Surrogate-model predictions for possibly hypothetical materials (not first-principles results):

The (10-1) surface of Cs2HfCl6 (space group P-1) (from the bulk band edges) was studied in ML-HSE06, where its ionization potential equals 7.38 eV. Within ML-HSE06, a (110)-oriented TiTaO4 surface (space group Cmm2) (from the bulk band edges) is found to have an ionization potential of 5.52 eV. Within ML-HSE06, the (110) surface of Rb2NaSbO4 (space group P21/m) (from the bulk band edges) is found to have an ionization potential of 5.28 eV. a (0001)-oriented InGa(BO3)2 surface (space group R-3) (from the bulk band edges) was studied in ML-r²SCAN, where its ionization potential equals 6.93 eV.